Surrogate-model predictions

| compound | functional | remark | work of separation [J/m²] |
|---|---|---|---|
| LaZn₅(0001) [P6/mmm] on a NaCl(110) [Fm-3m] substrate | surrogate r²SCAN+rVV10 | this method failed a lab check: work of separation | 0.59 |
| BaI₂(100) [Pnma] on a ZnGeN₂(010) [Pna2₁] substrate | surrogate r²SCAN+rVV10 | - | 0.48 |
| Tb(10-10) [P6₃/mmc] on a BaAg₅(10-10) [P6/mmm] substrate | surrogate r²SCAN+rVV10 | - | 2.28 |
| W(110) [Im-3m] on a HfS₂(0001) [P-3m1] substrate | surrogate r²SCAN+rVV10 | this method failed a lab check: work of separation | 1.45 |
| AlAs(100) [F-43m] on a GaAs(100) [F-43m] substrate | surrogate r²SCAN+rVV10 | - | 2.38 |
| RuAl(100) [Pm-3m] on a SrHg(100) [Pm-3m] substrate | surrogate r²SCAN+rVV10 | - | 2.81 |
| BaF₂(111) [Fm-3m] on an InAs(110) [F-43m] substrate | surrogate r²SCAN+rVV10 | - | 0.29 |
| Pd₃Te₂(021) [Cmcm] on an InF₃(01-12) [R-3c] substrate | surrogate r²SCAN+rVV10 | this method failed a lab check: work of separation | 0.65 |